Surrogate-model predictions

## hexagonal Zr (0001)/cubic NbO (100) interface
ML-estimated r2SCAN+rVV10 results
interface separation energy: 4.14 J/m²

## orthorhombic V₆Si₅ (010)/cubic Th (100) interface
ML-estimated r2SCAN+rVV10 results
interface separation energy: 3.02 J/m²

## RuB₂ (210) (ruthenium diboride structure)–Ba (110) interface
ML-estimated r2SCAN+rVV10 results
remark: this method has passed no lab check, and failed one on pairs that react
work of interfacial separation per unit area: 2.15 J/m²

## VC (110) (rock salt structure)–Mo (110) interface
ML-estimated r2SCAN+rVV10 results
remark: this method has passed no lab check, and failed one on pairs that react
work of interfacial separation per unit area: 5.42 J/m²

## hexagonal Ti₃Al (0001)/monoclinic MoO₂ (100) interface
ML-estimated r2SCAN+rVV10 results
interface separation energy: 3.88 J/m²

## hexagonal YbSi₂ (112̄1)/cubic ThTe (111) interface
ML-estimated r2SCAN+rVV10 results
interface separation energy: 2.41 J/m²

## P-6m2 NbN(10-12) on I41/amd HfSiO4(110)
ML-estimated r2SCAN+rVV10 results
remark: this method failed a lab check: work of separation
interface separation energy: 2.22 J/m²

## C2/m Ni3Sn4(100) on Fm-3m SrF2(111)
ML-estimated r2SCAN+rVV10 results
remark: this method failed a lab check: work of separation
interface separation energy: 0.62 J/m²

## orthorhombic Pd₇Se₄ (110)/monoclinic Pt₆Si₅ (001) interface
ML-estimated r2SCAN+rVV10 results
interface separation energy: 2.42 J/m²

## Fm-3m SrF2(111) on Fm-3m Li2Te(111)
ML-estimated r2SCAN+rVV10 results
interface separation energy: 0.37 J/m²

## cubic CuI (110)/orthorhombic LaOS (110) interface
ML-estimated r2SCAN+rVV10 results
interface separation energy: 0.65 J/m²

## Fm-3m Cu(111) on I4/mmm Ba2ZnN2(110)
ML-estimated r2SCAN+rVV10 results
remark: this method failed a lab check: work of separation
interface separation energy: 1.34 J/m²

## P-4m2 InGaAs2(001) [zincblende (100)] on Pa-3 PtP2(100)
ML-estimated r2SCAN+rVV10 results
interface separation energy: 1.43 J/m²

## tetragonal ZrAl₃ (001)/cubic YbIn (110) interface
ML-estimated r2SCAN+rVV10 results
interface separation energy: 2.12 J/m²

## P63/mmc Ho(10-10) on I4/mcm Mo2B(101)
ML-estimated r2SCAN+rVV10 results
interface separation energy: 3.93 J/m²

## P213 CoSi(111) on Pm-3m Fe4N(111)
ML-estimated r2SCAN+rVV10 results
interface separation energy: 4.27 J/m²

## cubic CsPbF₃ (100)/TiO₂ (100) (P4₂/mnm) interface
ML-estimated r2SCAN+rVV10 results
interface separation energy: 0.47 J/m²

## cubic HfMo₂ (100)/cubic CdO (100) interface
ML-estimated r2SCAN+rVV10 results
remark: this method failed a lab check: work of separation
interface separation energy: 3.42 J/m²

## Cmcm CrB(010) on C2/m Ga2O3(100)
ML-estimated r2SCAN+rVV10 results
remark: this method failed a lab check: work of separation
interface separation energy: 2.69 J/m²

## cubic Nb₃Au (100)/tetragonal CaHCl (001) interface
ML-estimated r2SCAN+rVV10 results
remark: this method failed a lab check: work of separation
interface separation energy: 0.56 J/m²

## tetragonal NbP (101)/cubic ScSe (100) interface
ML-estimated r2SCAN+rVV10 results
interface separation energy: 2.12 J/m²

## Fm-3m HoS(100) on Pa-3 RuSe2(100)
ML-estimated r2SCAN+rVV10 results
remark: this method failed a lab check: work of separation
interface separation energy: 1.46 J/m²

## Cmcm LaRh(010) on Fm-3m NdTe(100)
ML-estimated r2SCAN+rVV10 results
interface separation energy: 1.01 J/m²

## P42/mnm CrO2(101) on Im-3m Ta(100)
ML-estimated r2SCAN+rVV10 results
interface separation energy: 4.7 J/m²

## CaO (110) (rock salt structure)–Re (0001) interface
ML-estimated r2SCAN+rVV10 results
remark: this method failed a lab check: a work of adhesion's change between two substrates
work of interfacial separation per unit area: 1.65 J/m²

## Immm K2PtS2(001) on Fm-3m K2SnCl6(100)
ML-estimated r2SCAN+rVV10 results
interface separation energy: 0.41 J/m²

## SnO (001) (litharge structure)–RuAl (110) interface
ML-estimated r2SCAN+rVV10 results
remark: this method failed a lab check: a work of adhesion's change between two substrates
work of interfacial separation per unit area: 1.58 J/m²

## hexagonal TiB₂ (101̄2)/cubic Ag (110) interface
ML-estimated r2SCAN+rVV10 results
interface separation energy: 2.54 J/m²

## NaTaO₃ (001) (orthorhombic perovskite structure)–Cu (001) interface
ML-estimated r2SCAN+rVV10 results
remark: this method failed a lab check: a work of adhesion's change between two substrates
work of interfacial separation per unit area: 0.89 J/m²

## tetragonal Y₂BiO₂ (001)/cubic CdF₂ (110) interface
ML-estimated r2SCAN+rVV10 results
remark: this method failed a lab check: work of separation
interface separation energy: 2.58 J/m²

## I41/amd YVO4(110) on Pnnm InS(101)
ML-estimated r2SCAN+rVV10 results
interface separation energy: 0.71 J/m²

## cubic LaCd (110)/cubic Na₂O (110) interface
ML-estimated r2SCAN+rVV10 results
remark: this method failed a lab check: work of separation
interface separation energy: 1.88 J/m²